Crystal & Space group & System & Theory & Remark & Result \\
\hline
ordered LiZn1.5Cd0.5Ag3S4 & I4_1/a, no. 88 & - & ML-r2SCAN & - & static dielectric constant 14.7 \\
Li3NiF6 & Cm, no. 8 & - & ML-r2SCAN+U & - & hole effective mass 9.6 m_0 \\
Re2B & P-3m1, no. 164 & - & ML-r2SCAN & - & modulus of rigidity (G) 197 GPa \\
Ag2CdSnS4 & Pmn2_1, no. 31 & Ag vacancy (V_{Ag}) diffusion, ion charge: 1, path: the easiest & ML-r2SCAN on a learned potential's paths & - & migration energy 0.62 eV \\
Ba2Pa2O7 & Fd-3m, no. 227 & - & ML-HSE06 & - & predicted E_gap 4.15 eV \\
Ca3Se2S & Cc & - & ML-HSE06 & - & high-frequency relative permittivity 3.67 \\
Sr6InGa2 & Immm, no. 71 & - & ML-PBEsol & - & electron-phonon resistivity at 300 K 127 μΩ cm \\
Ir(001)/GaN(11−20) (wurtzite type) & - & - & ML-r2SCAN+rVV10 with HSE06 band edges & - & n-SBH 1.52 eV \\
ZnMnGeO4 & P4_322, no. 95 & - & ML-r2SCAN+U & - & electron band mass 0.31 m_0 \\
Im-3m Mo(110) on Pna21 ZnSiN2(010) & - & - & ML-r2SCAN+rVV10 & this method failed a lab check & interfacial work of separation 2.97 J/m^2 \\
La2O5 & P2_1, no. 4 & V_{O}^{0}, μ_O at the O-rich limit & ML-r2SCAN & - & energy of formation 0.18 eV \\
AgMnPO4 & Pbam, no. 55 & (1 0 0)-oriented surface, from the bulk band edges & ML-HSE06 & - & IP 6.78 eV \\
a-ScLaOx (Sc:La = 76:24) & - & - & ML-r2SCAN with HSE06's shift & a learned potential made the glass; this method failed a lab check & predicted optical gap E_opt from Tauc extrapolation 5.33 eV \\
Zn2Cd4BrN3Cl2 & R-3m, no. 166 & (0001)-oriented surface & ML-r2SCAN & - & IP 6.38 eV \\
junction between β-AlGaO3 and β-AlInxGa1−xO3 (x = 0.5) grown on β-Ga2O3(001) & - & - & an ML model of a dielectric-dependent hybrid + spin-orbit coupling & this method failed a lab check & CBO (second layer − the first layer) -0.75 eV \\
Ho3MgNbO8 & P3m1, no. 156 & - & ML-r2SCAN & - & static dielectric constant 15.9 \\